Estimates, from a fitted model

For each compound: ML-estimated energy of formation [eV/atom]; ML-estimated thermal conductivity k [W/(m K)]; ML-estimated melting point [kelvins]
Ti4Sn, -0.30 3.88 1725
Mo$_{0.9}$Co$_{0.1}$ [Im-3m, #229], 0.02 28.7 2297
Cl$_6$Pb$_4$S [Imm2, #44], -1.1 0.443 796
Ga$_2$Br, -0.56 2.83 568
NbIn$_2$, -0.11 14.0 1428
PtBr4, -0.36 1.39 510
HoO$_2$, -3.4 5.2 2451
TaAgHF7, -2.6 0.60 478